Rough figures, taken from calculations and perturbed at random

We ran approximate HSE06 on diffusion of interstitial C in zinc-blende boron monoarsenide (F-43m, cubic) (q=-2) and found that its barrier to migration along, but not necessarily only along, [0 0 1] is 1.85 eV.